Calculated results with some random noise added

approximate HSE06 run on zinc-blende CdTe (F-43m), Ag replacing a Cd atom finished: ε(0/-1) above the valence band maximum = 0.31 eV
approximate HSE06 run on monoclinic HfO2, substitutional S on the O sublattice next to Zr substituting for Hf finished: transition level above valence band (0/-1) = 5.32 eV
approximate HSE06 run on rock-salt MgO, Al_Mg-V_O pair finished: E(+2/+1) − E_VBM = 2.83 eV
approximate HSE06 run on monoclinic ZrO2 (P21/c), Mg on Zr's site (remark: the host may rearrange around Mg_Zr(+2); the host may rearrange around Mg_Zr(+1)) finished: +2/+1 level relative to the VBM = 0.15 eV